formula  symmetry  case  functional  result
Hf3ScSe8  C2/m  -  ML-PBEsol + spin-orbit coupling  resistivity ρ at 300 K 62 μΩ cm
ZrRu2O6  #162  (0001) facet, from the bulk band edges  ML-hybrid DFT (HSE06)  ionisation energy 6.9 eV